Estimates, from a fitted model

Each compound, then its ML-estimated energy gap [eV]
Zn₀.₉₆Fe₀.₀₄O, 3.3
Tb3CdInHg3S10, 2.2
Cu₁.₅₅Ag₀.₄ZnGe₀.₃₇Si₀.₆₄Se₄, 1.7
Gd₁.₅Ho₁.₅GaO₆, 5.4
GaGeTe0.7Se0.3, 1.2
V₀.₉Te₀.₁NbO₄, 1.4
SrHoCuS₃ (Pnma, #62), 2.5
NdOI, 4.5